# Output of a DFT surrogate for real and hypothetical materials

Compound; Space group; Case; Theory; Remark; Formation energy with Fermi level in mid gap [eV]
SnPt₂S₆; C2/m; Co substitutional on Sn (Co_Sn), in the growth regime where the defect forms most readily; ML-r2SCAN+rVV10 with HSE06 band edges; further charges may be stable; 0.68